These calculated values have been blurred a little, so none is exact

* monoclinic ZrO2 (P21/c), substitutional Ge on the Zr site immediately neighbouring Ta occupying one Zr site: approximate HSE06 (remark: some electrons of Ge_Zr–Ta_Zr(-2) may be the host's own) transition level for -1/-2 relative to the VBM 4.89 eV